# Surrogate-model predictions

1. beta-tungsten, P as a dilute alloying solute: ML-r2SCAN meta-GGA heat of solution from its element 0.9 eV
2. Ga₂CdAu₇(1 1 4) surface (#139): ML-r2SCAN meta-GGA surface energy 0.7 J/m2
3. PdZr₃Hf (#107): ML-r2SCAN meta-GGA plasma frequency 3.8 eV
4. ZnHg₈Te₉ (#5): ML-r2SCAN+rVV10 hole mass 0.5 m_e
5. monolayer MoSSe (Se side down) on Rh(110): ML-r2SCAN+rVV10 with HSE06 band edges (remark: this method failed a lab check) electron barrier 1.0 eV
6. glassy Ga₀.₂₄Ge₀.₂₄Se₀.₅₂: ML-r2SCAN+rVV10 (remark: a learned potential made the glass) formation energy -0.4 eV/atom
7. Au2MoO4 (P2/c), (10-1) surface: ML-r2SCAN+D4 ionization energy 6.0 eV
8. Mo₃InMn₄N₃ (#221): ML-r2SCAN meta-GGA phonon-limited resistivity at 300 K 56 μΩ cm
9. film of CaCO₃(213̄4) on GaAlS₂(101) (I4̄2d): ML-r2SCAN+rVV10 with HSE06 band edges valence offset (film less substrate) -2.7 eV
10. glassy Al₀.₆₇Mg₀.₂₉Si₀.₀₄O₁.₃₇₅: ML-r2SCAN meta-GGA (remark: a learned potential made the glass) formation energy -3.0 eV/atom
11. Pd₂Ir₃Bi₃SnTi₃ (#216): ML-r2SCAN+rVV10 shear modulus 37 GPa
12. Cd₅Tl₂Te₈ (#119): ML-HSE06 hybrid DFT predicted band gap 0.8 eV
13. Nb₄Ti₄Sc₇ZrC₁₆ (#119): ML-r2SCAN meta-GGA shear modulus 147 GPa
14. Mn₂Ce₂C₃ (#12), point defect V_Ce⁰, Ce-rich chemical potentials: ML-r2SCAN meta-GGA formation energy 3.6 eV
15. bilayer of HfNBr: ML-r2SCAN+rVV10 (remark: this method failed a lab check) work of separation 0.25 J/m²
16. TaPt₃/GaN(101̄0) metal-semiconductor junction: ML-r2SCAN with HSE06 band edges (remark: this method failed a lab check) electron barrier 0.9 eV
17. AlAs/In0.5625Al0.25Ga0.1875P on InP(001): ML-HSE06 + spin-orbit coupling (remark: this method failed a lab check) electron barrier from the first layer into the second 0.1 eV
18. Rb2CaAl2O2N2 (P42/m), (100) surface: ML-r2SCAN meta-GGA ionization energy 1.6 eV
19. WSi₂(110)/Bi₂Te₂Se(0001) interface: ML-r2SCAN+rVV10 with HSE06 band edges (remark: this method failed a lab check) electron barrier -0.8 eV
20. Pt₂NiTa (#11), Pt/Ta site exchange, charge: 0: ML-r2SCAN meta-GGA energy to exchange two nearby atoms 2.3 eV
21. BaGeSiS₄ (#11): ML-r2SCAN+rVV10 bulk modulus 28 GPa
22. Sn₂PtMg (#164): ML-r2SCAN meta-GGA predicted band gap 0.0 eV
23. KrF₂(112) deposited on tetragonal BaTiO₃(100): ML-r2SCAN+rVV10 (remark: this method failed a lab check) work of separation 1.1 J/m²
24. amorphous 55In2O3-45SiO2 (mol%): ML-r2SCAN+rVV10 (remark: a learned potential made the glass) formation energy -2.2 eV/atom